Surrogate-model predictions

Task: estimate the ML-r2SCAN+rVV10 result for monoclinic NbTe2(10-1)/orthorhombic K2Se3(010) (remark: this method failed a lab check: work of separation).
Answer: work of separation 0.37 J/m²

Q: What does ML-r2SCAN+rVV10 give for perovskite LaLuO3(100)/cubic PbS(110)?
A: The work of separation is 1.03 J/m².

Q: What does ML-r2SCAN+rVV10 give for Tl(0001) on a BeO(10−10) substrate (remark: this method failed a lab check: a work of adhesion's change between two substrates)?
A: The work of separation is 0.45 J/m².

Q: What does ML-r2SCAN+rVV10 give for orthorhombic ScSi(010)/tetragonal CuGaS2(110) (remark: this method failed a lab check: work of separation)?
A: The work of separation is 1.62 J/m².